- TiCr2 on ZnS(001): ML-r2SCAN with HSE06 band edges (remark: this method failed a lab check) electron injection barrier 1.08 eV
- Na on α-Ga2O3(11-20): ML-r2SCAN with HSE06 band edges (remark: this method failed a lab check) electron injection barrier 0.38 eV
- MoIr3 on CdSe(0001): ML-r2SCAN with HSE06 band edges (remark: this method failed a lab check) electron injection barrier -0.28 eV
- HfGe contact on 3C-SiC(100): ML-r2SCAN with HSE06 band edges (remark: this method failed a lab check) electron injection barrier 0.35 eV
- purple plague contact on gallium nitride (101̄0): ML-r2SCAN with HSE06 band edges (remark: this method failed a lab check) electron injection barrier 0.84 eV
- ScZn contact on Ga₂AsP(001): ML-r2SCAN with HSE06 band edges (remark: this method failed a lab check) electron injection barrier 0.74 eV
- dititanium nitride contact on H-terminated diamond(100): ML-r2SCAN with HSE06 band edges (remark: this method failed a lab check) electron injection barrier 4.73 eV
- platinum dibismuthide contact on aluminum nitride (0001): ML-r2SCAN with HSE06 band edges (remark: this method failed a lab check) electron injection barrier 2.53 eV
- Ta2Se on AlGaN2(000-1): ML-r2SCAN with HSE06 band edges (remark: this method failed a lab check) electron injection barrier 2.22 eV
- zirconium contact on zinc oxide (0001): ML-r2SCAN with HSE06 band edges (remark: this method failed a lab check) electron injection barrier 0.02 eV
- LaPd₃ contact on gallium arsenide (100): ML-r2SCAN with HSE06 band edges (remark: this method failed a lab check) electron injection barrier 0.56 eV
- PtPb₄ contact on gallium nitride (0001): ML-r2SCAN with HSE06 band edges (remark: this method failed a lab check) electron injection barrier 0.81 eV
- Ca₅Ag₃ contact on zinc oxide (0001): ML-r2SCAN with HSE06 band edges (remark: this method failed a lab check) electron injection barrier -0.33 eV
- Re3B on BeTe(001): ML-r2SCAN with HSE06 band edges (remark: this method failed a lab check) electron injection barrier 2.07 eV
- HfGa3 on Ga2AsSb(110): ML-r2SCAN with HSE06 band edges (remark: this method failed a lab check) electron injection barrier 0.12 eV
- vanadium disilicide contact on zinc selenide (110): ML-r2SCAN with HSE06 band edges (remark: this method failed a lab check) electron injection barrier 0.95 eV
- YGa contact on diamond(100): ML-r2SCAN with HSE06 band edges (remark: this method failed a lab check) electron injection barrier 4.24 eV
- erbium monosilicide contact on zinc oxide (0001): ML-r2SCAN with HSE06 band edges (remark: this method failed a lab check; 4f levels left out) electron injection barrier -0.59 eV
- ZrW2 on α-Ga2O3(11-20): ML-r2SCAN with HSE06 band edges (remark: this method failed a lab check) electron injection barrier 0.38 eV
- Ca₅Si₃ contact on diamond(111): ML-r2SCAN with HSE06 band edges (remark: this method failed a lab check) electron injection barrier 3.99 eV
- Sc5Si3 on InP(110): ML-r2SCAN with HSE06 band edges (remark: this method failed a lab check) electron injection barrier 0.21 eV
- PtIn₂ contact on germanium(110): ML-r2SCAN with HSE06 band edges (remark: this method failed a lab check) electron injection barrier 0.67 eV
- TiRe on CdSe(0001): ML-r2SCAN with HSE06 band edges (remark: this method failed a lab check) electron injection barrier -0.50 eV
- ZrGa₂ contact on indium arsenide (110): ML-r2SCAN with HSE06 band edges (remark: this method failed a lab check) electron injection barrier -0.52 eV